Read every value below as a machine-learned estimate of what the stated method would give, not as a calculation or measurement. Some random noise has been added.

The estimated HSE06 prediction for the pair binding strength (energy by which the neutral pair lies below its separate neutral constituents) of Ni on the Si sublattice and H on the Si sublattice in adjacent positions in the silicon lattice is 1.4 eV.
Property: pair binding energy (neutral charge states, negative if unbound); system: Ni occupying one Ge site and vanadium at a site normally held by Si side by side in SiGe (F-43m); estimated HSE06 value: 2.0 eV.
The estimated HSE06 result for the neutral-pair binding energy (positive when the pair is more stable than its separate neutral parts) of Nb on the Ge sublattice as a nearest neighbour of one Cu atom in place of a host Si atom in SiGe, ordered as zinc blende (the real alloy is random) is 2.0 eV.
Going by estimated HSE06, the defect binding energy (pair and separate parts all uncharged, positive means bound) for the nearest-neighbour pair of a single Li interstitial and one Cu atom in an interstitial position in germanium should be 0.92 eV.
System: Ge containing an extra N atom between lattice sites attached to a vacancy with one Sn on neighbouring lattice sites (remark: all defects neutral); functional: estimated HSE06; interstitial trapping energy: 2.73 eV.
Estimated incremental binding energy (separate cluster and interstitial minus the combined complex, all neutral) for the vacancy-centred Al3V cluster in germanium with an interstitial Ta atom attached (estimated HSE06): about 2.7 eV.
For reference, the estimated HSE06 overall cluster binding energy (all species neutral, positive when more stable than the fully separated parts) for a cluster of one Te and one Be substituted next to a vacancy in Ge is 3.29 eV.
The estimated HSE06 prediction for the full dissociation energy (cost of separating the cluster into a vacancy and individual dopants, all neutral) of a complex of one vacancy and two S and one N on adjoining lattice sites in Ge is 6.24 eV.
The estimated HSE06 binding energy (cost of moving the two defects far apart, all species neutral) for Zn on a host lattice site next to Ti at an interstitial site in Si is about 1.88 eV.
This section concerns the vacancy-dopant cluster BP3V in germanium, whose total complex binding energy (summed formation energies of the neutral constituents minus that of the neutral cluster) in estimated HSE06 is 4.4 eV.
The pair dissociation energy (energy needed to split the neutral pair into isolated neutral defects) for the first-neighbour pair formed by N occupying one Ge site and Sn substituting for Si in SiGe, ordered as zinc blende (the real alloy is random), according to estimated HSE06, is 0.5 eV.
For a system consisting of a pair of adjacent defects in SiGe comprising Hf occupying one Si site and F at a site normally held by Si, the estimated HSE06 neutral-pair binding energy (positive when the pair is more stable than its separate neutral parts) is 1.8 eV.
Entry for a complex of Mo substituting for Si and interstitial O at nearest-neighbour separation in Si (Fd-3m): estimated HSE06 defect binding energy (pair and separate parts all uncharged, positive means bound) = 0.19 eV.
Estimated HSE06 puts the pair dissociation energy (energy needed to split the neutral pair into isolated neutral defects) for interstitial Zn and an interstitial B atom on neighbouring sites in Ge at about 1.9 eV.
